Estimates for ideal, clean interfaces

ML-estimated r2SCAN+rVV10 run on Cmcm TaB(111) on P63/mmc MoS2(0001) (remark: this method failed a lab check: work of separation) finished: work of interfacial separation = 1 J/m^2
ML-estimated r2SCAN+rVV10 run on monoclinic BiScO3 (010) with a monoclinic TiS3 (10-1) overlayer finished: work of interfacial separation = 0.59 J/m^2
ML-estimated r2SCAN+rVV10 run on hexagonal Lu (10-10) with a monoclinic Nb6C5 (11-1) overlayer finished: work of interfacial separation = 4.14 J/m^2
ML-estimated r2SCAN+rVV10 run on orthorhombic ScAlO3 (100) with a cubic Ge (100) overlayer finished: work of interfacial separation = 1.1 J/m^2
ML-estimated r2SCAN+rVV10 run on cubic SrTl (110) with a rhombohedral LaCuO3 (10-14) overlayer finished: work of interfacial separation = 3.18 J/m^2
ML-estimated r2SCAN+rVV10 run on hexagonal InN (11-20) with a cubic ThRh3 (110) overlayer (remark: this method failed a lab check: work of separation) finished: work of interfacial separation = 2.78 J/m^2
ML-estimated r2SCAN+rVV10 run on cubic MnS (100) with a monoclinic ZrSe3 (001) overlayer finished: work of interfacial separation = 0.44 J/m^2
ML-estimated r2SCAN+rVV10 run on Fm-3m BaTe(100) on P63/mmc WSe2(0001) finished: work of interfacial separation = 0.31 J/m^2
ML-estimated r2SCAN+rVV10 run on P21/c Co2Al9(101) on Fd-3m PrMg2(111) finished: work of interfacial separation = 2.69 J/m^2
ML-estimated r2SCAN+rVV10 run on cubic LaMg3 (100) with a cubic Au (111) overlayer finished: work of interfacial separation = 2.83 J/m^2
ML-estimated r2SCAN+rVV10 run on cubic Sc3InN (100) with a cubic ScAl3 (100) overlayer finished: work of interfacial separation = 2.51 J/m^2
ML-estimated r2SCAN+rVV10 run on orthorhombic NiSi (011) with a monoclinic Ti8Se3 (001) overlayer finished: work of interfacial separation = 2.94 J/m^2
ML-estimated r2SCAN+rVV10 run on V(110) on ScPO4(100) (zircon structure) (remark: this method failed a lab check: a work of adhesion's change between two substrates) finished: work of separation (WoS) = 1.31 J/m^2
ML-estimated r2SCAN+rVV10 run on tetragonal Nb3B2 (110) with a rhombohedral LaCuO3 (11-20) overlayer finished: work of interfacial separation = 5.44 J/m^2
ML-estimated r2SCAN+rVV10 run on cubic Ir2P (100) with a hexagonal TaSi2 (10-10) overlayer finished: work of interfacial separation = 5.29 J/m^2
ML-estimated r2SCAN+rVV10 run on monoclinic Y2SiO5 (20-1) with a monoclinic ZnV2O6 (001) overlayer finished: work of interfacial separation = 1.19 J/m^2
ML-estimated r2SCAN+rVV10 run on Pb (001) on top of δ-MoN-structured MoN (10−11) (remark: this method has passed no lab check, and failed one on pairs that react) finished: work of separation (WoS) = 1.6 J/m^2
ML-estimated r2SCAN+rVV10 run on rhombohedral RbNdS2 (0001) with a hexagonal Ho (0001) overlayer (remark: this method failed a lab check: work of separation) finished: work of interfacial separation = 0.42 J/m^2
ML-estimated r2SCAN+rVV10 run on orthorhombic PbBr2 (001) with a rhombohedral Ba3P2O8 (0001) overlayer finished: work of interfacial separation = 0.29 J/m^2
ML-estimated r2SCAN+rVV10 run on Fd-3m HfW2(100) on I4/mmm WSi2(110) finished: work of interfacial separation = 4.63 J/m^2
ML-estimated r2SCAN+rVV10 run on cubic NdHg (110) with a rhombohedral As (0001) overlayer finished: work of interfacial separation = 1.25 J/m^2
ML-estimated r2SCAN+rVV10 run on orthorhombic CaNb2O6 (100) with a cubic Ag (110) overlayer (remark: this method failed a lab check: work of separation) finished: work of interfacial separation = 0.51 J/m^2
ML-estimated r2SCAN+rVV10 run on orthorhombic Fe3Al2Si4 (001) with a hexagonal Ru (10-10) overlayer finished: work of interfacial separation = 5.11 J/m^2
ML-estimated r2SCAN+rVV10 run on P63/mcm Zr5Si3(0001) on Pm-3m AuZn(111) finished: work of interfacial separation = 3.68 J/m^2
ML-estimated r2SCAN+rVV10 run on orthorhombic InBr (010) with a tetragonal NbP (001) overlayer (remark: this method failed a lab check: work of separation) finished: work of interfacial separation = 1.66 J/m^2
ML-estimated r2SCAN+rVV10 run on Pnma CaTiO3(100) on Pmn21 Te2SO7(010) finished: work of interfacial separation = 0.24 J/m^2
ML-estimated r2SCAN+rVV10 run on Fd-3m YRh2(110) on R-3m Bi(01-12) finished: work of interfacial separation = 2.45 J/m^2
ML-estimated r2SCAN+rVV10 run on R-3m KNdTe2(10-14) on Fm-3m K2SnCl6(110) finished: work of interfacial separation = 0.34 J/m^2
ML-estimated r2SCAN+rVV10 run on I4/mmm MoSi2(110) on Fm-3m Na2S(111) (remark: this method failed a lab check: work of separation) finished: work of interfacial separation = 0.76 J/m^2
ML-estimated r2SCAN+rVV10 run on trigonal ThCu2P2 (0001) with a cubic V3Sb (100) overlayer (remark: this method failed a lab check: work of separation) finished: work of interfacial separation = 2.53 J/m^2
ML-estimated r2SCAN+rVV10 run on rhombohedral KTbS2 (10-14) with a cubic Ir3Ge7 (110) overlayer (remark: this method failed a lab check: work of separation) finished: work of interfacial separation = 0.89 J/m^2
ML-estimated r2SCAN+rVV10 run on orthorhombic GeAsSe (001) with a cubic Ni3Si (110) overlayer (remark: this method failed a lab check: work of separation) finished: work of interfacial separation = 2 J/m^2